Predictions of a model fitted to DFT for real and hypothetical materials (not simulated directly)

Calculations on the Cd(0001)–MoO2(010) interface with ML-r2SCAN+rVV10 (remark: this method failed a lab check) yield an interfacial work of separation of 0.62 J m⁻².

Calculations on the AgMg(110)–Pt2Si(100) interface with ML-r2SCAN+rVV10 (remark: this method failed a lab check) yield an interfacial work of separation of 2.71 J m⁻².

With ML-r2SCAN+rVV10, we obtain for the TiAl(101)–SrO(001) interface (remark: this method failed a lab check) an interfacial work of separation of 1.08 J m⁻².

With ML-r2SCAN+rVV10, we obtain for the Ni(111)–Ti2N(110) interface (remark: this method failed a lab check) an interfacial work of separation of 3.84 J m⁻².

With ML-r2SCAN+rVV10, we obtain for the Bi(0001)–MoB(110) interface (remark: this method failed a lab check) an interfacial work of separation of 1.15 J m⁻².

Calculations on the K(110)–Sr-terminated SrVO3(001) interface with ML-r2SCAN+rVV10 (remark: this method failed a lab check) yield an interfacial work of separation of 0.45 J m⁻².

With ML-r2SCAN+rVV10, we obtain for Na(110) on MgO(001) (rock salt structure) (remark: this method failed a lab check) an interfacial work of separation of 0.29 J m⁻².

Calculations on Os(0001) on Na2O(110) (antifluorite structure) with ML-r2SCAN+rVV10 (remark: this method failed a lab check) yield an interfacial work of separation of 1.27 J m⁻².

With ML-r2SCAN+rVV10, we obtain for Al(111) on Li3PO4(110) (lithiophosphate structure) (remark: this method failed a lab check) an interfacial work of separation of 0.38 J m⁻².

With ML-r2SCAN+rVV10, we obtain for the Nb(110)–Ni2Si(100) interface (remark: this method failed a lab check) an interfacial work of separation of 4.33 J m⁻².

Calculations on the Pt3Sn(111)–Pd2Si(10−11) interface with ML-r2SCAN+rVV10 (remark: this method failed a lab check) yield an interfacial work of separation of 2.76 J m⁻².

Calculations on the Cu(111)–Pd-terminated PdCoO2(0001) interface with ML-r2SCAN+rVV10 (remark: this method failed a lab check) yield an interfacial work of separation of 4.15 J m⁻².